Estimates, from a fitted model

# ML-estimated energy of formation [eV per atom]
In-Zr compound In3Zr4 -0.44
Tm-Ti compound TmTi -0.04
Cs3Na2BeBr3F22 -1.95
Gd-Ir compound GdIr3 (space group Pm-3m) -0.54
Y-Fe compound Y5Fe2 -0.04
Li6Zr4TiO13 (lithium zirconium titanium oxide) -3.14
Si0.47Mg0.53O2 -2.60
Rh2ReGe (rhodium rhenium germanide) -0.33
TmScO3 (thulium scandium oxide) -3.94
SrAuI5 (strontium gold iodide) -0.84
BeSb3 -0.04
Ni13Si4 -0.44
Sc2ZnO4 (scandium zinc oxide) -3.33
Na3I2N3 -0.68
NaAlCH2S5 -0.61
Ag3AsPt3Se4S3 -0.28
GePt3 -0.40
Mn5S8 (manganese sulfide) -0.79
NaBCl4 -1.49
Li3Yb3Mn2O8 (lithium ytterbium manganese oxide) -2.85
Mn5Sb3As -0.25
SnBi2S4 (tin bismuth sulfide) -0.40
sodium orthovanadate -2.31
CoH2 0.03
ScAlF6 (scandium aluminum fluoride) -4.08
Mn3Si3B2O12 -2.76
LiH2 (lithium hydride) -0.28
MgAs (magnesium arsenide) -0.59
Er-Os compound ErOs2 -0.31
Ir0.8Sn0.2O2 -1.02
Mn-Al-Cu compound MnAl2Cu -0.23
Na2Ca3Cl8 (sodium calcium chloride) -2.55